Estimated by a model fitted to DFT

compound, system, method, remark, result
polar orthorhombic HfO2, vacancy of Hf next to interstitial Mn, estimated HSE06, shallow levels aren't counted, position of the +1/0 level above the VBM 1.86 eV
θ-Al2O3, P on Al's site next to interstitial Mn, surrogate HSE06, shallow levels aren't counted, energy of the +1/0 transition above the valence band top 4.59 eV
4H-SiC, nearest-neighbor pair of a Zn_Si substitution and substitutional antimony on the silicon sublattice, surrogate HSE06, shallow levels aren't counted, transition level above valence band (+1/0) 0.05 eV